Output of a DFT surrogate for real and hypothetical materials

[ML-r2SCAN+rVV10] Li₃PO₄(100)/YOF(0001) stack, fit 3: interface dipole = -0.16 eV
[ML-r2SCAN+rVV10] Sr₂ZnN₂(001)/BeS(100) stack: interface dipole = -3.19 eV
[ML-r2SCAN+rVV10] Mo₂N(001)/Ba₃MgNb₂O₉(011̄1) stack: interface dipole = 0.38 eV
[ML-r2SCAN+rVV10] ScAlN₂(010) [wurtzite (10-10)]/tetragonal PbTiO₃(100) stack: interface dipole = -1.23 eV
[ML-r2SCAN+rVV10] Pnma Sb2S3(100) on C2/c Ba2ZnO3(010), fit 2: interface dipole = 1.74 eV
[ML-r2SCAN+rVV10] Zr₃AlN(001)/Ca₂Si(100) stack: interface dipole = 1.77 eV
[ML-r2SCAN+rVV10] Mo₅Si₃(100)/Na₂Te(111) stack: interface dipole = 2.11 eV
[ML-r2SCAN+rVV10] Hf(101̄1)/hexagonal CdS(112̄0) stack: interface dipole = -0.36 eV